Estimates, from a fitted model

For each compound: ML-estimated lattice constant a [ångströms]; ML-estimated characteristic Debye temperature [K]; ML-estimated formation enthalpy [eV atom⁻¹]; ML-estimated coefficient of thermal conductivity [W/(m K)]
Ni0.69Fe0.31Sn [P6/mmm] 5.442 310 -0.20 16.4
MoH4S3N2 [P3221] 7.75 230 -0.29 2.36
GdAl₇.₂In₀.₈Fe₃.₉₆ [#139] 8.68 450 -0.36 12.3
Bi1 F3 S4 [#223] 8.81 190 -1.0 0.98
NiI1.96Fe0.04 [R-3m] 4.069 140 -0.33 2.05
C8 Hf8 I2 N4 Ni1 [#139] 3.803 310 -1.0 12.7
I8 Li14 O1 Se2 [#147] 7.20 220 -1.4 0.82
C2 Co1 Nb1 [#194] 3.096 650 -0.27 22.7
Al4 Ca12 Ho4 K1 O28 [#215] 8.46 500 -3.4 1.98
Ba3Sb2S8 [P-3m1] 7.57 220 -1.3 1.01
Al1 Cl6 Cs1 Mg1 [#227] 10.91 210 -2.2 0.85
ZrMn₀.₁₂Ni₀.₈₈F₆ [#225] 8.47 380 -3.4 2.99
F6 W1 Zn1 [#148] 5.224 260 -2.6 2.45
Li3 O4 Rb1 Sn1 [#88] 9.53 400 -2.1 2.20
Y1.8Ce0.2Si3N4O3 [P-421m] 8.28 630 -2.4 6.6
Cs2 Cu1 F4 [#139] 5.357 190 -2.6 1.11